Estimates for ideal, clean interfaces

V2GaC (10-10) [P6_3/mmc]/copper diselenide (010) [Pnnm] junction | surrogate r2SCAN+rVV10 | work of separation 1.38 J m⁻²
AuSn4 (001) [Ccce]/tantalum dioxide (100) [P4_2/mnm] junction | surrogate r2SCAN+rVV10 | work of separation 0.5 J m⁻²
lanthanum (0001) [P6_3/mmc]/MgSe2 (100) [Pa-3] junction | surrogate r2SCAN+rVV10 (remark: this method failed a lab check: work of separation) | work of separation 3.64 J m⁻²
YIr2 (111) [Fd-3m]/nickel nitride (0001) [P6_322] junction | surrogate r2SCAN+rVV10 | work of separation 3.85 J m⁻²
lanthanum scandate (001) (orthorhombic perovskite type) covered by copper (111) | surrogate r2SCAN+rVV10 (remark: this method failed a lab check: a work of adhesion's change between two substrates) | work of separation 1.21 J m⁻²
nickel diantimonide (010) [Pnnm]/ditantalum silicide (101) [I4/mcm] junction | surrogate r2SCAN+rVV10 | work of separation 2.22 J m⁻²
copper (111) [Fm-3m]/NbAu2 (10-10) [P6/mmm] junction | surrogate r2SCAN+rVV10 | work of separation 3.76 J m⁻²
Pm-3m HoRh(110) on Pm-3n Mo3Ga(110) | surrogate r2SCAN+rVV10 | work of separation 3.92 J m⁻²
P-421c Pd4Se(110) on Fm-3m Cu(111) | surrogate r2SCAN+rVV10 | work of separation 3.26 J m⁻²
nickel (100) [Fm-3m]/bismuth iridate (111) [Fd-3m] junction | surrogate r2SCAN+rVV10 | work of separation 2.69 J m⁻²
titanium aluminide (101) [P4/mmm]/niobium disilicide (0001) [P6_222] junction | surrogate r2SCAN+rVV10 | work of separation 4.15 J m⁻²
nickel (100) [Fm-3m]/lanthanum bismuthide (100) [Fm-3m] junction | surrogate r2SCAN+rVV10 | work of separation 2.35 J m⁻²
nickel(II) sulfide (10-11) [R3m]/gadolinium tantalate (010) [P2/c] junction | surrogate r2SCAN+rVV10 (remark: this method failed a lab check: work of separation) | work of separation 0.52 J m⁻²
indium monotelluride (100) [Fm-3m]/platinum manganese (001) [P4/mmm] junction | surrogate r2SCAN+rVV10 | work of separation 2.24 J m⁻²
SrNbO3 (010) [Pnma]/BaNb4O6 (001) [P4/mmm] junction | surrogate r2SCAN+rVV10 | work of separation 2.95 J m⁻²
tin (101) [I4_1/amd]/dysprosium dihydride (111) [Fm-3m] junction | surrogate r2SCAN+rVV10 | work of separation 1.37 J m⁻²